Estimated by a model fitted to DFT

formula, case, theory, hopping barrier for long-range diffusion [eV]
HfO2, "Bi(i)^+5, polar orthorhombic", ML-estimated r2SCAN, 2.61